Surrogate-model predictions

formula, space group, system, functional, remark, double donor level (+/2+) above Ev [eV]
low quartz (SiO2), -, complex formed by an I-on-O substitution and an Y-on-Si substitution, ML-estimated HSE06, shallow levels aren't counted, 1.32
wurtzite AlN, P6_3mc, complex formed by a Cl interstitial defect and a Cl interstitial defect, estimated HSE06, shallow levels aren't counted, 2.51